Approximate values from a learned model for known or invented materials.

* zinc hexafluorostannate (011̄2) [R3̄]/barium iodide (100) [Pnma] interface: ML-r²SCAN+rVV10 with HSE06 band edges conduction band discontinuity ΔEc (positive if higher in the film) -2.04 eV
* F-43m ZnTe(110) on Fd-3m La2Zr2O7(110), fit 2: ML-r²SCAN+rVV10 with HSE06 band edges conduction band discontinuity ΔEc (positive if higher in the film) -1.04 eV
* Ba₂OTe(001) [P4/nmm]/praseodymium niobate (010) [C2/c] interface: ML-r²SCAN+rVV10 with HSE06 band edges (remark: 4f levels left out) conduction band discontinuity ΔEc (positive if higher in the film) 0.33 eV
* P-3m1 BaMg2As2(10-11) on Cmcm Ta3N5(001): ML-r²SCAN+rVV10 with HSE06 band edges conduction band discontinuity ΔEc (positive if higher in the film) 0.50 eV
* strontium chloride (111) [Fm3̄m]/zinc silicon arsenide (101) [I4̄2d] interface, coincidence cell 2: ML-r²SCAN+rVV10 with HSE06 band edges conduction band discontinuity ΔEc (positive if higher in the film) 1.74 eV
* Cu₂SiS₃(010) [Cc]/thulium nitride (100) [Fm3̄m] interface: ML-r²SCAN+rVV10 with HSE06 band edges (remark: 4f levels left out) conduction band discontinuity ΔEc (positive if higher in the film) 1.17 eV
* germanium(100) [Fd3̄m]/potassium zinc fluoride (100) [Pm3̄m] interface: ML-r²SCAN+rVV10 with HSE06 band edges conduction band discontinuity ΔEc (positive if higher in the film) -1.59 eV
* Pnnm OsP2(101) on Pm-3m BaSnO3(110): ML-r²SCAN+rVV10 with HSE06 band edges conduction band discontinuity ΔEc (positive if higher in the film) 1.20 eV
* Pbcn CaNb2O6(100) on F-43m ZnS(110): ML-r²SCAN+rVV10 with HSE06 band edges conduction band discontinuity ΔEc (positive if higher in the film) 0.84 eV
* gallium oxide (100) [C2/m]/rubidium oxide (111) [Fm3̄m] interface: ML-r²SCAN+rVV10 with HSE06 band edges conduction band discontinuity ΔEc (positive if higher in the film) -2.32 eV
* sodium tetrafluoroaluminate (010) [Cmcm]/gallium antimonide (110) [F4̄3m] interface, coincidence cell 2: ML-r²SCAN+rVV10 with HSE06 band edges conduction band discontinuity ΔEc (positive if higher in the film) 3.56 eV
* sodium fluoride (100) [Fm3̄m]/NaInSe₂(011̄2) [R3̄m] interface: ML-r²SCAN+rVV10 with HSE06 band edges conduction band discontinuity ΔEc (positive if higher in the film) 3.63 eV
* potassium iodide (110) [Fm3̄m]/indium antimonide (111)A [F4̄3m] interface: ML-r²SCAN+rVV10 with HSE06 band edges conduction band discontinuity ΔEc (positive if higher in the film) 1.94 eV
* InGaN₂(100) [Pmc2₁] [wurtzite (11-20)]/4H silicon carbide (101̄0) interface, coincidence cell 2: ML-r²SCAN+rVV10 with HSE06 band edges conduction band discontinuity ΔEc (positive if higher in the film) -1.85 eV
* strontium fluoride (110) [Fm3̄m]/Cu₂CdSiS₄(010) [Pmn2₁] interface: ML-r²SCAN+rVV10 with HSE06 band edges conduction band discontinuity ΔEc (positive if higher in the film) 3.27 eV
* germanium telluride (110) [Fm3̄m]/BaMg₂Bi₂(0001) [P3̄m1] interface: ML-r²SCAN+rVV10 with HSE06 band edges conduction band discontinuity ΔEc (positive if higher in the film) -0.53 eV
* Fd-3m C(111) on Pmc21 AlInN2(010) [wurtzite (10-10)]: ML-r²SCAN+rVV10 with HSE06 band edges conduction band discontinuity ΔEc (positive if higher in the film) 3.44 eV
* BeO₂H₂(001) [P2₁2₁2₁]/NbRuSb(100) [F4̄3m] interface: ML-r²SCAN+rVV10 with HSE06 band edges conduction band discontinuity ΔEc (positive if higher in the film) 1.93 eV
* zinc fluoride (100) [P4₂/mnm]/lead selenide (100) [Fm3̄m] interface: ML-r²SCAN+rVV10 with HSE06 band edges conduction band discontinuity ΔEc (positive if higher in the film) 0.67 eV
* calcium cyanamide (011̄2) [R3̄m]/barium hexafluorogermanate (112̄0) [R3̄m] interface: ML-r²SCAN+rVV10 with HSE06 band edges conduction band discontinuity ΔEc (positive if higher in the film) 1.30 eV
* silver bromide (100) [Fm3̄m]/silicon(100) [Fd3̄m] interface, coincidence cell 2: ML-r²SCAN+rVV10 with HSE06 band edges conduction band discontinuity ΔEc (positive if higher in the film) 0.02 eV
* zirconium disulfide (0001) [P3̄m1]/silver copper sulfide (010) [Cmcm] interface: ML-r²SCAN+rVV10 with HSE06 band edges conduction band discontinuity ΔEc (positive if higher in the film) -0.18 eV
* yttrium orthovanadate (110) [I4₁/amd]/barium titanate (100) [Amm2] interface: ML-r²SCAN+rVV10 with HSE06 band edges conduction band discontinuity ΔEc (positive if higher in the film) -0.14 eV
* RbLaSe₂(101̄4) [R3̄m]/boron phosphide (100) [F4̄3m] interface: ML-r²SCAN+rVV10 with HSE06 band edges conduction band discontinuity ΔEc (positive if higher in the film) -0.22 eV